Estimates for ideal, clean interfaces

[surrogate r2SCAN+rVV10] hexagonal Pt2B(0001)/monoclinic MgWO4(010) stack (remark: this method failed a lab check: work of separation): work of separation = 0.63 J/m²
[surrogate r2SCAN+rVV10] tetragonal Ta2Ni(211)/PbFCl-type BaHCl(001) stack (remark: this method failed a lab check: work of separation): work of separation = 0.8 J/m²
[surrogate r2SCAN+rVV10] rhombohedral CsGeI3(11-20)/tetragonal PbTiO3(100) stack: work of separation = 0.26 J/m²
[surrogate r2SCAN+rVV10] AlB2-type ThNi2(0001)/cubic HfB12(110) stack: work of separation = 5.07 J/m²
[surrogate r2SCAN+rVV10] rhombohedral Y6WO12(10-11)/rhombohedral KNdS2(10-11) stack: work of separation = 1.1 J/m²
[surrogate r2SCAN+rVV10] cubic CsBr(110)/orthorhombic Na3AgO2(110) stack: work of separation = 0.58 J/m²
[surrogate r2SCAN+rVV10] orthorhombic LaRh(010)/hexagonal NiSb(10-10) stack: work of separation = 2.08 J/m²
[surrogate r2SCAN+rVV10] trigonal SnS2(0001)/rhombohedral Ge4As2Te7(0001) stack: work of separation = 0.27 J/m²
[surrogate r2SCAN+rVV10] orthorhombic Nb2C(100)/hexagonal Zr(10-10) stack: work of separation = 5.15 J/m²
[surrogate r2SCAN+rVV10] cubic TiRu(100)/orthorhombic RuB2(110) stack: work of separation = 4.68 J/m²
[surrogate r2SCAN+rVV10] Fm-3m KF(100) on F-43m ScPtSb(110): work of separation = 0.61 J/m²
[surrogate r2SCAN+rVV10] cubic Mo3Si(110)/fcc Pd(111) stack: work of separation = 4.72 J/m²
[surrogate r2SCAN+rVV10] tetragonal CuInSe2(101)/zircon-type ZrSiO4(100) stack: work of separation = 0.39 J/m²
[surrogate r2SCAN+rVV10] tetragonal V5Si3(110)/cubic YIr2(110) stack: work of separation = 4.85 J/m²
[surrogate r2SCAN+rVV10] orthorhombic SrRuO3(010)/tetragonal ZrAl3(001) stack: work of separation = 4.82 J/m²
[surrogate r2SCAN+rVV10] hexagonal WC(10-10)/tetragonal CuAu(101) stack: work of separation = 2.91 J/m²
[surrogate r2SCAN+rVV10] cubic LaPd3(110)/perovskite LaLuO3(100) stack (remark: this method failed a lab check: work of separation): work of separation = 1.98 J/m²
[surrogate r2SCAN+rVV10] P-3m1 MgI2(01-11) on P4/nmm AgLaOS(102): work of separation = 0.69 J/m²
[surrogate r2SCAN+rVV10] cubic MgAg(110)/monoclinic NbTe2(20-1) stack: work of separation = 1.05 J/m²
[surrogate r2SCAN+rVV10] I4/m Nb5Se4(100) on Fm-3m Cu(100): work of separation = 0.96 J/m²
[surrogate r2SCAN+rVV10] cubic Li3Sb(100)/rhombohedral AlF3(10-11) stack: work of separation = 1.01 J/m²
[surrogate r2SCAN+rVV10] C15 YRh2(100)/hexagonal V2AlC(0001) stack: work of separation = 4.13 J/m²
[surrogate r2SCAN+rVV10] cubic Cs2SnCl6(100)/monoclinic TaON(100) stack: work of separation = 0.31 J/m²
[surrogate r2SCAN+rVV10] Ca(001) on GeO2(100) (rutile structure) (remark: this method failed a lab check: a work of adhesion's change between two substrates): work of separation = 2.42 J/m²
[surrogate r2SCAN+rVV10] Be(0001) on IrO2(110) (remark: this method has passed no lab check, and failed one on pairs that react): work of separation = 3.62 J/m²
[surrogate r2SCAN+rVV10] hexagonal LaCu2(10-11)/tetragonal ZrO2(100) stack (remark: this method failed a lab check: work of separation): work of separation = 1.95 J/m²
[surrogate r2SCAN+rVV10] L21 Co2FeAl(100)/tetragonal AlInP2(100) [zincblende (110)] stack (remark: this method failed a lab check: work of separation): work of separation = 3.01 J/m²
[surrogate r2SCAN+rVV10] tetragonal MgSiAs2(100)/trigonal MgBe2N2(0001) stack: work of separation = 0.8 J/m²
[surrogate r2SCAN+rVV10] Pm-3m CoGa(111) on Pm-3m TmTl(111): work of separation = 3.12 J/m²
[surrogate r2SCAN+rVV10] Pnnm CuSe2(101) on I4/mcm W2B(001): work of separation = 4.12 J/m²
[surrogate r2SCAN+rVV10] Mo(110) on Ti-ended CaTiO3(010) (orthorhombic perovskite structure) (remark: this method failed a lab check: a work of adhesion's change between two substrates): work of separation = 2.04 J/m²
[surrogate r2SCAN+rVV10] hexagonal Mg(10-10)/tetragonal MgSiAs2(100) stack (remark: this method failed a lab check: work of separation): work of separation = 1.44 J/m²